Estimates, from a fitted model

For each compound: ML-estimated band gap [eV]; ML-estimated volume per atom [Å^3]; ML-estimated shear modulus [gigapascals]; ML-estimated optical dielectric constant
SbTlP2S6, 2.3 24.4 11.1 6.7
Cl6 Cs2 In1 K1, 4.8 31.9 9.4 2.66
Ba0.41Sn0.59ZrO3, 3.3 14.59 64 5.0
Cu3 O16 V4 W1, 2.0 12.32 40.3 4.80
KHoS1.4Se0.6, 3.5 26.4 28.9 4.66
Ge1 K2 Mg1 Se4, 2.7 27.2 12.6 4.70
Sr0.2Ba0.8F2, 10.2 18.88 26.9 2.14
Ge1 S3 Tl2, 2.1 26.8 9.0 6.7